Predictions of a model fitted to DFT for materials that may not exist (not first-principles results):

GaAs₀.₃₇₅P₀.₆₂₅/InP heterostructure grown on GaAs(001) by ML-HSE06 + SOC (remark: this method failed a lab check) => CBM of InP relative to GaAs₀.₃₇₅P₀.₆₂₅ -0.37 eV
Hg₀.₃₇₅Cd₀.₆₂₅Se₀.₅₆₂₅Te₀.₄₃₇₅/Hg₀.₃₇₅Cd₀.₆₂₅S₀.₃₁₂₅Te₀.₆₈₇₅ heterostructure grown on MgTe(001) by ML-HSE06 + SOC (remark: this method failed a lab check) => CBM of Hg₀.₃₇₅Cd₀.₆₂₅S₀.₃₁₂₅Te₀.₆₈₇₅ relative to Hg₀.₃₇₅Cd₀.₆₂₅Se₀.₅₆₂₅Te₀.₄₃₇₅ 0.14 eV
In0.625Al0.375As/AlAs0.25Sb0.75 on AlAs0.1875Sb0.8125(001) by ML-HSE06 + SOC (remark: this method failed a lab check) => CBM of AlAs₀.₂₅Sb₀.₇₅ relative to In₀.₆₂₅Al₀.₃₇₅As 0.79 eV
In₀.₃₇₅Al₀.₁₂₅Ga₀.₅As₀.₉₃₇₅P₀.₀₆₂₅/In₀.₆₂₅Al₀.₃₇₅As₀.₈₇₅P₀.₁₂₅ heterostructure grown on In₀.₈₁Al₀.₁₉As(001) by ML-HSE06 + SOC (remark: this method failed a lab check) => CBM of In₀.₆₂₅Al₀.₃₇₅As₀.₈₇₅P₀.₁₂₅ relative to In₀.₃₇₅Al₀.₁₂₅Ga₀.₅As₀.₉₃₇₅P₀.₀₆₂₅ 0.24 eV
In₀.₂₅Ga₀.₇₅As₀.₁₈₇₅Sb₀.₈₁₂₅/In₀.₀₆₂₅Al₀.₉₃₇₅Sb heterostructure grown on InAs(001) by ML-HSE06 + SOC (remark: this method failed a lab check) => CBM of In₀.₀₆₂₅Al₀.₉₃₇₅Sb relative to In₀.₂₅Ga₀.₇₅As₀.₁₈₇₅Sb₀.₈₁₂₅ 0.68 eV
In₀.₉₃₇₅Ga₀.₀₆₂₅As/AlAs₀.₅Sb₀.₅ heterostructure grown on Al₀.₅₆₂₅Ga₀.₄₃₇₅Sb(110) by ML-HSE06 + SOC (remark: this method failed a lab check) => CBM of AlAs₀.₅Sb₀.₅ relative to In₀.₉₃₇₅Ga₀.₀₆₂₅As 1.19 eV
In₀.₈₁₂₅Al₀.₁₈₇₅As/CdSe₀.₈₁₂₅Te₀.₁₈₇₅ heterostructure grown on InP(110) by ML-HSE06 + SOC (remark: this method failed a lab check) => CBM of CdSe₀.₈₁₂₅Te₀.₁₈₇₅ relative to In₀.₈₁₂₅Al₀.₁₈₇₅As -0.06 eV
InAs/Al₀.₃₁₂₅Ga₀.₆₈₇₅As₀.₆₈₇₅Sb₀.₃₁₂₅ heterostructure grown on GaAs(110) by ML-HSE06 + SOC (remark: this method failed a lab check) => CBM of Al₀.₃₁₂₅Ga₀.₆₈₇₅As₀.₆₈₇₅Sb₀.₃₁₂₅ relative to InAs 0.83 eV
Zn₀.₅Mg₀.₅S/Al₀.₈₇₅Ga₀.₁₂₅As heterostructure grown on GaAs(001) by ML-HSE06 + SOC (remark: this method failed a lab check) => CBM of Al₀.₈₇₅Ga₀.₁₂₅As relative to Zn₀.₅Mg₀.₅S 0.00 eV
Si/AlAs₀.₄₃₇₅P₀.₅₆₂₅ heterostructure grown on GaAs₀.₈₁₂₅P₀.₁₈₇₅(001) by ML-HSE06 + SOC (remark: this method failed a lab check) => CBM of AlAs₀.₄₃₇₅P₀.₅₆₂₅ relative to Si 0.36 eV
GaAs/GaAs₀.₇₅Sb₀.₂₅ heterostructure grown on Ge(110) by ML-HSE06 + SOC (remark: this method failed a lab check) => CBM of GaAs₀.₇₅Sb₀.₂₅ relative to GaAs 0.06 eV
MgSe₀.₁₈₇₅Te₀.₈₁₂₅/In₀.₁₂₅Al₀.₈₁₂₅Ga₀.₀₆₂₅Sb heterostructure grown on GaSb(110) by ML-HSE06 + SOC (remark: this method failed a lab check) => CBM of In₀.₁₂₅Al₀.₈₁₂₅Ga₀.₀₆₂₅Sb relative to MgSe₀.₁₈₇₅Te₀.₈₁₂₅ -0.18 eV